These calculated values have been blurred a little, so none is exact

{"formula": "HfSiO4", "sg": "I41/amd", "case": "P on Si's site", "xc": "approximate HSE06", "transition level above valence band (+1/-1) [eV]": 5.79}
{"formula": "4H-silicon carbide", "case": "complex formed by boron substituting for carbon and a carbon monovacancy", "xc": "approximate HSE06", "binding energy (positive if they attract) (Fermi level at the conduction band's bottom) [eV]": -0.05}
{"formula": "ordered Hf0.5Zr0.5O2", "sg": "Pc, no. 7", "case": "complex formed by nitrogen substituting for oxygen and tungsten substituting for hafnium, chemically ordered alloy", "xc": "approximate HSE06", "remark": "the host may rearrange around N_O–W_Hf(+7); N_O–W_Hf(+7) may not be converged; N_O–W_Hf(+5) may not be converged; a level of N_O–W_Hf may be missing", "transition level above valence band (+7/+5) [eV]": 0.31}
{"formula": "wurtzite beryllium oxide", "sg": "P6_3mc, no. 186", "case": "interstitial hafnium diffusion, +4 charge state", "xc": "approximate HSE06", "migration barrier (within the (0 0 1) plane) [eV]": 1.84}
{"formula": "monoclinic HfO2", "sg": "P21/c", "case": "C on O's site next to W on Hf's site", "xc": "approximate HSE06", "remark": "the host may rearrange around C_O–W_Hf(+8); C_O–W_Hf(+8) may not be converged; the host may rearrange around C_O–W_Hf(+7); C_O–W_Hf(+7) may not be converged; C_O–W_Hf can rearrange into a lower defect", "transition level below conduction band (+8/+7) [eV]": 4.21}
{"formula": "alpha-quartz silica", "case": "oxygen monovacancy", "xc": "approximate HSE06", "remark": "at or just beyond a band edge in HSE06", "transition level above valence band (-1/-2) [eV]": 8.21}
{"formula": "monoclinic zirconium dioxide", "case": "complex formed by niobium substituting for zirconium and silicon substituting for zirconium", "xc": "approximate HSE06", "transition level above valence band (+2/+1) [eV]": 0.24}
{"formula": "wurtzite zinc oxide", "sg": "P6_3mc, no. 186", "case": "interstitial indium diffusion, +3 charge state", "xc": "approximate r²SCAN", "remark": "r2SCAN's barrier changed by +0.34 eV from the smaller supercell to the larger, so it may not be converged in the cell's size", "migration barrier (within the (0 0 1) plane) [eV]": 1.56}
{"formula": "tetragonal STO", "case": "complex formed by lanthanum substituting for strontium and lanthanum substituting for strontium", "xc": "approximate HSE06", "remark": "sensitive to the host's soft mode; the perfect host can distort, which the reference lacks", "binding energy (positive if they attract) (Fermi level at the conduction band's bottom) [eV]": -0.44}
{"formula": "cubic diamond (carbon)", "case": "oxygen–vacancy pair", "xc": "approximate HSE06", "binding energy (positive if they attract) (O_C(0) + v_C(0) → O_C–v_C(0)) [eV]": 5.33}
{"formula": "rutile germania", "sg": "P4_2/mnm, no. 136", "case": "interstitial potassium diffusion, +1 charge state", "xc": "approximate r²SCAN", "migration barrier (along [0 0 1]) [eV]": 0.22}
{"formula": "diamond cubic silicon", "case": "complex formed by a substitutional indium impurity and a carbon interstitial defect", "xc": "approximate HSE06", "binding energy (positive if they attract) (In_Si(-1) + C_i(0) → In_Si–C_i(-1)) [eV]": 0.49}